# A fitted model's guesses for materials that may not exist

1L PbI2 in contact with Ag(100); ML-r2SCAN+rVV10; unrelaxed work of adhesion: 0.40 J m-2
1L HfS2 in contact with Os(10-10); ML-r2SCAN+rVV10; unrelaxed work of adhesion: 1.88 J m-2
monolayer GeS on TiN(110); ML-r2SCAN+rVV10; unrelaxed work of adhesion: 3.38 J m-2
1L InSe in contact with NiSi2(110); ML-r2SCAN+rVV10; unrelaxed work of adhesion: 0.33 J m-2
1L Sb2Te3 in contact with Mo(110); ML-r2SCAN+rVV10; unrelaxed work of adhesion: 2.92 J m-2
1L α-In2Se3 (tetrahedral In down) in contact with ZrN(100); ML-r2SCAN+rVV10; unrelaxed work of adhesion: 1.58 J m-2
1L Sb2Te3 in contact with NbSe2; ML-r2SCAN+rVV10; unrelaxed work of adhesion: 0.31 J m-2
1L Sb2Te3 in contact with Ta(111); ML-r2SCAN+rVV10; unrelaxed work of adhesion: 4.90 J m-2
1L ZrNCl in contact with Ru(10-11); ML-r2SCAN+rVV10; unrelaxed work of adhesion: 0.52 J m-2
1L SnO in contact with Al(111); ML-r2SCAN+rVV10; unrelaxed work of adhesion: 0.46 J m-2
1L SnS in contact with HfN(100); ML-r2SCAN+rVV10; unrelaxed work of adhesion: 1.93 J m-2
1L PtSe2 in contact with PtTe; ML-r2SCAN+rVV10; unrelaxed work of adhesion: 0.35 J m-2
monolayer Bi2Te3 on WSi2(110); ML-r2SCAN+rVV10; unrelaxed work of adhesion: 1.29 J m-2
1L HfS2 in contact with Ni(110); ML-r2SCAN+rVV10; unrelaxed work of adhesion: 1.80 J m-2
1L PtTe2 in contact with 1T-TaSe2; ML-r2SCAN+rVV10; unrelaxed work of adhesion: 0.31 J m-2
1L PdS2 in contact with ZrSiTe; ML-r2SCAN+rVV10; unrelaxed work of adhesion: 0.27 J m-2
1L TiS3 in contact with Al(111); ML-r2SCAN+rVV10; unrelaxed work of adhesion: 1.41 J m-2
monolayer ZrSe2 on CuZn(110); ML-r2SCAN+rVV10; unrelaxed work of adhesion: 0.69 J m-2
1L PtSe2 in contact with AuAl2(111); ML-r2SCAN+rVV10; unrelaxed work of adhesion: 0.91 J m-2
1L PdSe2 in contact with Mg(10-10); ML-r2SCAN+rVV10; unrelaxed work of adhesion: 2.61 J m-2
monolayer PdSe2 on Ni(100); ML-r2SCAN+rVV10; unrelaxed work of adhesion: 3.41 J m-2
1L α-In2Se3 (tetrahedral In down) in contact with Sb(0001); ML-r2SCAN+rVV10; unrelaxed work of adhesion: 0.22 J m-2
1L HfSe2 in contact with Mo(100); ML-r2SCAN+rVV10; unrelaxed work of adhesion: 2.05 J m-2
1L GaSe in contact with Fe(100); ML-r2SCAN+rVV10; unrelaxed work of adhesion: 1.81 J m-2
monolayer SnS2 on NbSe2; ML-r2SCAN+rVV10; unrelaxed work of adhesion: 0.24 J m-2
1L BiOCl in contact with Mo(100); ML-r2SCAN+rVV10; unrelaxed work of adhesion: 1.05 J m-2
1L InSe in contact with Pb(100); ML-r2SCAN+rVV10; unrelaxed work of adhesion: 0.30 J m-2
1L SnSe2 in contact with ZrSiSe; ML-r2SCAN+rVV10; unrelaxed work of adhesion: 0.25 J m-2
1L BiOI in contact with Td-WTe2; ML-r2SCAN+rVV10; unrelaxed work of adhesion: 0.21 J m-2
monolayer GaS on Pt(111); ML-r2SCAN+rVV10; unrelaxed work of adhesion: 0.82 J m-2
1L SnSe in contact with Y(0001); ML-r2SCAN+rVV10; unrelaxed work of adhesion: 3.91 J m-2